Machine-learning estimates, not calculations

At the ML-estimated HSE06 level, the N_O substitutional defect and Cl at an interstitial site side by side in rock-salt MgO (remark: shallow levels aren't counted) shows a transition level above valence band (-1/-2) of 4.93 eV.